| Formula | Method | Electron Schottky barrier [eV] |
|---|---|---|
| rutile-type MgF2(101)/Pd(001) interface | ML-r²SCAN+rVV10 with HSE06 band edges | 3.79 |
| Be(0001) on Si3N4(0001) (α-silicon nitride structure) | ML-r²SCAN+rVV10 with HSE06 band edges | 4.02 |
| paratellurite-type TeO2(100)/Cr(110) interface | ML-r²SCAN+rVV10 with HSE06 band edges | 1.84 |
| Al(001) on MgGa2O4(001) (spinel structure) | ML-r²SCAN+rVV10 with HSE06 band edges | 0.70 |
| CuZn(110) on PbF2(110) (fluorite structure) | ML-r²SCAN+rVV10 with HSE06 band edges | 2.33 |
| rutile-type MgF2(100)/Tl(0001) interface | ML-r²SCAN+rVV10 with HSE06 band edges | 1.61 |
| β-NaFeO2-type MgSiN2(010)/Ni(001) interface | ML-r²SCAN+rVV10 with HSE06 band edges | 3.03 |
| lithium niobate-type LiTaO3(10−10)/Cr(110) interface | ML-r²SCAN+rVV10 with HSE06 band edges | 0.82 |
| fluorite-type BaF2(110)/Ir(111) interface | ML-r²SCAN+rVV10 with HSE06 band edges | 4.55 |
| lithium niobate-type LiTaO3(11−20)/Pb(111) interface | ML-r²SCAN+rVV10 with HSE06 band edges | 0.94 |
| Au(001) on TiO2-ended SrTiO3(001) (cubic perovskite structure) | ML-r²SCAN+rVV10 with HSE06 band edges | 0.68 |
| HfO2(−111) (baddeleyite type)/TiAl(101) interface | ML-r²SCAN+rVV10 with HSE06 band edges | 1.56 |